These calculated values have been blurred a little, so none is exact

Calculations on the Y_Ti–N_O complex in anatase titanium(IV) oxide (I41/amd) with approximate HSE yield a complex binding energy (> 0 is attractive) for (N_O-Y_Ti)′′ from N_O′ + Y_Ti′ of -0.99 eV.
With approximate HSE, we obtain for the Zn_Ga–Si_As complex in zinc-blende gallium monoarsenide a complex binding energy (> 0 is attractive) for (Si_As-Zn_Ga)′ from Si_As′ + Zn_Ga′ + h⁺ of 0.2 eV.
Calculations on the P_Te–Cl_Te complex in zinc-blende cadmium(II) telluride with approximate HSE (remark: the host may rearrange around Cl_Te–P_Te(+2); the host may rearrange around P_Te(+1)) yield a complex binding energy (> 0 is attractive) for (Cl_Te-P_Te)•• from Cl_Te• + P_Te• of 0.02 eV.
With approximate HSE, we obtain for Sr on Hf's site next to a vacancy of O in HfO2 (Pca21) a (−/2−) CTL above the VBM of 4.9 eV.